Rough figures, taken from calculations and perturbed at random

[approximate HSE06] h-BN in P63/mmc, Al on B's site next to O on N's site: energy gain upon Al_B(0) + O_N(+1) → Al_B–O_N(+1) = 1.05 eV
[approximate HSE06] m-ZrO2, Ta occupying one Zr site and one Hf atom in place of a host Zr atom on neighbouring sites: charge-neutral pair binding energy = -0.05 eV
[approximate HSE06] diamond, Mg substituting for C paired with one Al atom in place of a host C atom at nearest-neighbour distance: transition level above valence band (+1/0) = 1.01 eV
[approximate r2SCAN] TiSi2 in Fddd, F migration by the interstitial mechanism, C54: migration barrier (along [3 0 -1]) = 0.26 eV
[approximate HSE06] anatase TiO2 in I41/amd, Mg replacing a Ti atom: transition level above valence band (0/-2) = 1.37 eV
[approximate HSE06] hexagonal La2O3, first-neighbour pair formed by the F_O substitutional defect and substitutional Y on the La site: ε(+1/-1) referenced to the valence band edge = 5.36 eV
[approximate HSE06] wurtzite GaN, C_Ga-C_Ga complex: (+1/0) level measured from the valence band maximum = 2.31 eV
[approximate HSE06] hexagonal GeO2, Hf on Ge's site next to Y on Ge's site (remark: the host may rearrange around Hf_Ge–Y_Ge(+1); a lower state of Hf_Ge–Y_Ge(+1) may be missing; Y_Ge can rearrange into a lower defect; the host may rearrange around Y_Ge(+1)): binding energy (positive if they attract) (Hf_Ge(0) + Y_Ge(+1) → Hf_Ge–Y_Ge(+1)) = 0.66 eV
[approximate r2SCAN] ZnO in P63mc, S on the O site paired with a O vacancy in charge state 0, wurtzite (remark: In r2SCAN, at the highest saddle, a mostly filled level lies 0.18 eV above the host's conduction edge, so with that method's gap the defect may not hold this charge there): hopping barrier for long-range diffusion (within the (0 0 1) plane) = 2.81 eV
[approximate HSE06] zircon, ZrSiO4, first-neighbour pair formed by a vacancy left by a missing Zr atom and P occupying one Si site (remark: P_Si–v_Zr can rearrange into a lower defect; the host may rearrange around v_Zr(0)): binding energy (positive if they attract) (between neutral defects) = 5.04 eV
[approximate HSE06] wurtzite AlN, C on N's site next to interstitial H (remark: C_N–H_i(+4) may not be converged): thermodynamic +4/+1 level above the valence band = -0.45 eV
[approximate HSE06] HfZrO4 in Pc, nearest-neighbor pair of the O vacancy and substitutional C on the O sublattice, an ordered alloy: thermodynamic charge transition level (-2/-4) from the valence band = 5.6 eV
[approximate HSE06] monoclinic HfO2, N at a site normally held by O with Sr occupying one Hf site as its nearest neighbour (remark: N_O–Sr_Hf(0) has rearranged away from the named sites; the host may rearrange around N_O–Sr_Hf(0)): depth of the 0/-1 level below the CBM = 3.22 eV
[approximate HSE06] 4H-SiC in P63mc, substitutional germanium on the silicon sublattice beside aluminum on the silicon site: binding energy (positive if they attract) (Al_Si(0) + Ge_Si(0) → Al_Si–Ge_Si(0)) = -0.11 eV
[approximate HSE06] ZB GaAs, complex of substitutional Si on the Ga sublattice and Si at a Ga site: binding energy for all-neutral constituents = -0.46 eV
[approximate HSE06] hafnon, HfSiO4, nearest-neighbour configuration of Ti substituting for Hf and substitutional F on the O site: transition level above valence band (+1/0) = 3.28 eV
[approximate HSE06] rutile SnO2, mobile interstitial Zn carrying total charge +2 (remark: The lowest form's or the saddle's largest moves, in the smaller cell and then in HSE06, add up to over 0.8 Å, so HSE06's value is less sure): migration barrier (along [0 0 1]) = 0.41 eV
[approximate r2SCAN] SiGe in F-43m, vanadium migration by the interstitial mechanism, ordered zinc-blende, charge +2, unpaired electrons: 3: 3D migration energy barrier Em = 1.3 eV
[approximate r2SCAN] Sc2O3 in Ia-3, migration of interstitial Pd, bixbyite, charge +2, unpaired electrons: 2 (remark: If the spin changes on the way, to 0 unpaired electrons, the barrier in r2SCAN could be as low as 1.37 eV; If the spin changes on the way, to 0 unpaired electrons, the barrier in HSE06 could be as low as 1.28 eV): migration barrier (in all three dimensions) = 1.49 eV
[approximate HSE06] Si-I, S substituting for Si with one Ge atom in place of a host Si atom as its nearest neighbour: binding energy of the complex formed via Ge_Si(0) + S_Si(+2) → Ge_Si–S_Si(+2) = 0.08 eV
[approximate HSE06] beta-Si3N4, C_Si substitution paired with substitutional O on the N sublattice: ε(-1/-2) referenced to the valence band edge = 4.76 eV
[approximate HSE06] bixbyite Y2O3, one Hf atom in place of a host Y atom in the first coordination shell of the Ca-on-Y substitution: binding energy of the pair in charge state -1 = 0.05 eV
[approximate HSE06] alpha-Al2O3 in R-3c, Ti_Al-Zn_Al complex: binding energy (positive if they attract) (Ti_Al(-1) + Zn_Al(-1) → Ti_Al–Zn_Al(-2)) = -0.32 eV
[approximate HSE06] cubic BAs, complex of substitutional As on the B sublattice and Si in place of one B atom: binding energy associated with As_B(+2) + Si_B(+1) → As_B–Si_B(+3) = -0.99 eV